These notes report only estimates from a machine-learned model of what the named methods would give, not calculations or measurements. Some random noise has been added.

The short answer is that the surrogate DFT-HSE06 binding energy (positive if they attract) (between neutral defects) for a nearest-neighbor H_i–C_Mg pair in MgO is 4.51 eV.
If surrogate DFT-HSE06 is used for the Br–F complex (BrO–FO) in θ-Al2O3 (C2/m, monoclinic), the resulting binding energy Eb (neutral defects, > 0 is attractive) is -0.5 eV.
The pairing energy for neutral defects (> 0 is attractive) for a defect pair of gallium at the boron position and carbon at the nitrogen position (Ga$_{\mathrm{B}}$–C$_{\mathrm{N}}$) in zincblende boron nitride, according to surrogate DFT-HSE06, is 1.0 eV.
Based on surrogate DFT-HSE06, the complex binding energy for neutral pair from neutral constituents (positive if bound) for H on Te's site next to interstitial O in zinc-blende CdTe (F-43m) is estimated at about 2.6 eV.
For the binding energy (positive if they attract) (between neutral defects) of a Pt<sub>N</sub>-Cu<sub>Si</sub> pair in orthorhombic Si<sub>2</sub>N<sub>2</sub>O (Cmc2<sub>1</sub>), surrogate DFT-HSE06 yields about 3.13 eV.
Question: For the Taᵢ–V_Zn pair in InGaZnO₄ (IGZO) (P2/m, ordered alloy structure), what is the binding energy (positive if they attract) (between neutral defects) in surrogate DFT-HSE06? Answer: 8.88 eV.
Here the binding energy Eb (neutral defects, positive means attraction) for a chromium interstitial neighboring a vanadium interstitial in rutile TiO2 (P42/mnm) is given by surrogate DFT-HSE06 as about -0.1 eV.
The predicted binding energy of the complex (positive means attraction) for neutral defects for the Mn-Br pair (Mn_{i}–Br_{O}) in α-SnO (P4/nmm, No. 129), using surrogate DFT-HSE06, is 0.0 eV.
Based on surrogate DFT-HSE06, the binding energy of the complex for neutral pair from neutral constituents (positive = bound) for sulfur replacing oxygen complexed with niobium at an interstitial site in Cu2O (Pn-3m) is estimated at -0.4 eV.
